We used a machine-learned model to estimate what the named method would give for every value below; these are not calculations or measurements. Some random noise has been added.

At the ML-r²SCAN level, the interface segregation energy (referenced to the dopant inside the semiconductor, negative if the best interface site attracts it) for nitrogen on a host lattice site sitting between the ErSb film and the SiGe(110) surface (remark: an idealized interface) is -2.76 eV.
The predicted solute segregation energy (energy with the dopant at its preferred interface site less that with it in the semiconductor) for antimony on the Ge sublattice at the buried interface of Mo3Ge-covered Ge(111) (remark: an idealized interface), using ML-r²SCAN, is about -1.0 eV.
As for the C_i defect sitting between the amorphous Zr0.7La0.3O1.85 film and the Si(100) surface (remark: an idealized interface; a learned potential made the glass), the segregation energy with ML-r²SCAN comes out at -1.2 eV.
The ML-r²SCAN best-site segregation energy (interface minus semiconductor interior) for sulfur occupying one Si site where NiGe meets Si(111) (remark: an idealized interface) is about -1.33 eV.
In the ML-r²SCAN+rVV10 description of an overlayer of Ag(111) on Ti2N(101) (anti-rutile type) with sulfur at an areal density of 5.3 nm^-2 at the buried interface (remark: this method has passed no lab check, and failed one on pairs that react), the relaxed separation work is about 1.1 J/m2.
According to ML-HSE, the binding energy Eb for neutral defects (positive = bound) for Al on Ge's site next to interstitial Pd in zinc-blende SiGe (F-43m, an ordered alloy) equals 1.1 eV.
In this work, the work of separation (relaxed separated slabs minus the joined interface, per unit area, with the impurity on its preferred side) for Cu(111) in contact with Al2O3(0001) (corundum structure) across an interface containing manganese at 1/2 monolayer coverage (remark: this method failed a lab check: a work of adhesion's change between two substrates) at the ML-r²SCAN+rVV10 level is 1.6 J/m2.
We report the ML-HSE pair binding strength (energy by which the neutral pair lies below its separate neutral constituents) for the tungsten adatom directly beside aluminum substituting for Mo in 1L-MoSe2 as about 2.4 eV.
Here the E<sub>bind</sub> (positive if bound) for neutral defects for a hafnium interstitial adjacent to a silver interstitial in zinc-blende Si<sub>0.5</sub>Ge<sub>0.5</sub> (ordered arrangement of the alloy atoms) is given by ML-HSE as 1.21 eV.
